Machine-learning estimates for materials that may not exist

formula, space group, theory, ε∞ (r2SCAN)
Ga₂HfTaN₅, "Pc, no. 7", ML-r²SCAN, 7.29